formula	space group	case	method	remark	result
Mn2Y2O5	P2_1/c	-	ML-r2SCAN	-	predicted least direct gap with spin-orbit coupling 1.86 eV
Sm2HfIn3Cu5Pd17	I4mm	-	ML-r2SCAN	-	cohesive energy 4.53 eV/atom
Sn2Nb3Ir2	C2/m	-	ML-r2SCAN	-	sunlight absorbed by an opaque piece 43.7 %
Cu3O3(O2)2	C2/m	-	ML-r2SCAN	-	volume 10.9 Å³/atom
YLi4P2	P4_2/mnm	-	ML-r2SCAN	-	interband ε2 (1.5 eV) 3.87
ZrMn3Rh4Ga2	R-3m	-	ML-r2SCAN	-	magnetisation 0.242 T
Ca2PtPoO6	Fm-3m	-	ML-HSE06	-	predicted least direct gap 2.36 eV
Ac3CaRuSe6	R-3c	-	ML-r2SCAN	-	electron mass (along c) 1.66 m_e
BaNiO3	P6_3/mmc	substitutional yttrium impurity at the barium site, in the growth that favours it most	ML-r²SCAN with HSE06 band edges	further charges may be stable	formation energy with Fermi level at valence band top (charge +1) -0.43 eV
Fr3VCl6	C2/c	(1 1 -1) surface, from the bulk band edges	ML-r²SCAN+U+rVV10	-	electron affinity 3.68 eV
BeNb5In	Pm-3n	-	ML-r2SCAN	-	elastic constant (C44) 39.5 GPa
Ba3Te2S	P-3m1	-	ML-r²SCAN+rVV10	-	predicted gap slope with log volume 2.17 eV
Al2CuNiB4O12	P-1	-	ML-r²SCAN+U	-	net moment 0.022 μB/atom
ScTa4Ge5Ir7	I4/mmm	-	ML-r2SCAN	-	interband ε2 (3 eV) 21.9
MnCrZr(PO4)3	P2_12_12	-	ML-r²SCAN+U shifted to the HSE06 gap	-	direct absorption at 589 nm 0.0 per μm
Ni2TeSb3	R-3	-	ML-r2SCAN	-	cohesive energy 3.36 eV/atom
La3MnGaS7	P63	-	ML-r2SCAN	-	predicted least direct gap slope with log volume 0.49 eV
Dy4Y2Lu3Br3O12	P1	-	ML-HSE06	4f levels left out	predicted least direct gap with spin-orbit coupling 5.17 eV
BaTe4O9	C2/c	substitutional lanthanum impurity at the barium site, in the growth that favours it most	ML-r²SCAN with HSE06 band edges	further charges may be stable	formation energy with Fermi level at valence band top (charge +1) -1.55 eV
Cs2LiInP2	Ibam	-	ML-r²SCAN+rVV10	-	distance to the next valence band 0.088 eV
GdY15O24	C2	-	ML-optB86b-vdW	-	volume 14.6 Å³/atom
BaSnSO6	P-31c	-	ML-r2SCAN	-	hole mass (along c) 6.8 m_e
interface between Li(110) and Si-terminated X1 oxyorthosilicate-structured La2SiO5(010)	-	-	ML-r²SCAN+rVV10	this method failed a lab check	contact angle 16 degrees
Ba7LaRh3	Cm	-	ML-r2SCAN	-	sunlight absorbed by an opaque piece 52.2 %
GeS2	P4_2/nmc	(1 0 2) surface	ML-r²SCAN+rVV10	-	predicted gap at face 1.27 eV
Y2Rh3Au	R-3m	-	ML-r2SCAN	-	interband ε2 (0.5 eV) 63
NiPtS2Cl2	P-1	-	ML-r²SCAN+rVV10	-	density 5.46 g/cm³
InGa2BO4	Pnma	-	ML-r2SCAN	-	distance to the next valence band 0.047 eV
Fe3Au2Al3	Cmcm	-	ML-r2SCAN	-	states at Fermi level 0.407 per eV per atom
Sn2SiSe3	Imm2	-	ML-r²SCAN+rVV10	-	states at Fermi level with spin-orbit coupling 0.0417 per eV per atom
Pd15GaSi4	P4/mmm	-	ML-r2SCAN	-	volume 14.1 Å³/atom
Ni3Si(100) [Pm-3m] on ZnGa2O4(100) [Fd-3m]	-	-	ML-r²SCAN+rVV10 with HSE06 band edges	this method failed a lab check	hole barrier 3.63 eV